Approximate values from a learned model.

We ran ML-r2SCAN+rVV10 on Na8GeP4 (Fd-3m, no. 227) (temperature: 300) and found that its direction-averaged phonon thermal conductivity of the isotopically pure crystal at 300 K from the Boltzmann transport equation with r2SCAN is 1.66 W m⁻¹ K⁻¹. We ran ML-r2SCAN with HSE06 band edges on the GaN(10-10)–La interface (remark: this method failed a lab check) and found that its n-type barrier height is 0.77 eV. When a dilute Zn solute in Sc (P6/mmm) is calculated with ML-r2SCAN, the solution enthalpy referenced to the pure solute element is -0.46 eV. We ran ML-r2SCAN on Fe0.73P0.27 metallic glass (remark: a learned potential made the glass) and found that its E_form is -0.17 eV atom⁻¹. We ran ML-r2SCAN+rVV10 on CdGeS3 (P2_1/m, no. 11) and found that its bulk modulus is 29.9 GPa. We ran ML-r2SCAN on the Ga impurity in Al at T = 800 K and found that its Gibbs energy of GB segregation is -0.24 eV. When Ti5CO2N2 (R-3m) is calculated with ML-r2SCAN, the estimated bandgap energy is 0.00 eV. We ran ML-r2SCAN+rVV10 with HSE06 band edges on the Al(110)–ML GeS interface (remark: this method failed a lab check) and found that its n-type barrier height is 0.88 eV. When Ce7Y2Pt2Pa2O24 (Immm, no. 71) is calculated with ML-r2SCAN, the direction-averaged phonon thermal conductivity of the isotopically pure crystal at 300 K from the Boltzmann transport equation with r2SCAN is 5.1 W m⁻¹ K⁻¹. When β-Al0.75In0.25GaO3/β-Al0.5Ga1.5O3 on β-Al0.25Ga1.75O3(010) is calculated with an ML model of a dielectric-dependent hybrid + SOC (remark: this method failed a lab check), the CBO (second layer relative to the first layer) is -0.02 eV. When a-Ag0.43Sb0.24Se0.19Ge0.14 is calculated with ML-r2SCAN (remark: a learned potential made the glass), the static dielectric constant is 28.6. We ran ML-DD-RSH-CAM on Al on Mg's site in RbMgF3 (P63/mmc) (remark: further charges may be stable) and found that its (1+/0) CTL above the VBM is 8.97 eV. We ran ML-r2SCAN+rVV10 on K4CuGaTe4 (Pban, no. 50) and found that its formation enthalpy is -0.91 eV atom⁻¹. We ran ML-r2SCAN and r2SCAN+rVV10 on Fr2RbYbCl6 (Fm-3m, no. 225) and found that its high-frequency dielectric constant is 2.66. When AgFeWO6 (C2/c, no. 15) is calculated with ML-r2SCAN, the hole effective mass m_h* is 1.84 m0. We ran ML-r2SCAN+rVV10 on Rb2Ca3AgF9 (Imm2, no. 44) and found that its hole effective mass m_h* is 14.8 m0.